compound & space group & system & theory & remark & result \\
\hline
Cu2GeMgS2Se2 & Fmm2 & vanadium-for-copper substitution & ML-r2SCAN with HSE06 band edges & further charges may be stable & transition level above valence band (+1/0) 1.42 eV \\
ML InSe/Ru (11-20) interface & - & - & ML-r2SCAN+rVV10 & - & unrelaxed work of separation 4.27 J/m² \\
SSc5Sn3 & P63/mcm & - & ML-r2SCAN & - & plasma frequency 1.71 eV \\
Pb(111) on TaN(001) (rock salt structure) & - & - & ML-r2SCAN+rVV10 & this method failed a lab check & work of separation 1.30 J/m² \\
C11H12F6O3 & Cc & - & ML-r2SCAN+rVV10 & - & hole mass 14.4 m_e \\
Ti-terminated Ti2GaC (0001) (211 MAX structure) with a Cu (111) overlayer & - & - & ML-r2SCAN+rVV10 & this method failed a lab check & work of separation 4.26 J/m² \\
Ga3GeMgN5 & P21 & Be_{Ga} defect & ML-PBE0 & further charges may be stable & transition level above valence band (+1/0) 0.15 eV \\
CdMgSeTe & R3m & Bi_{Se} defect, in the growth that favours it most & ML-r2SCAN+rVV10 with HSE06 band edges & further charges may be stable & formation energy with Fermi level in mid gap 1.12 eV \\
AlCLi & P4/nmm & (113) facet, from the bulk band edges & ML-r2SCAN & - & ionization energy 3.39 eV \\
fcc Cu (111)/cubic La2O3 (110) & - & - & ML-r2SCAN+rVV10 with HSE06 band edges & this method failed a lab check & electron barrier 2.07 eV \\
As29Ge11Se41S19 glass & - & - & ML-r2SCAN+D3 & a learned potential made the glass & formation energy -0.09 eV/atom \\
La8Co2In & C2/m & (100) surface & ML-PBEsol & - & work function 2.69 eV \\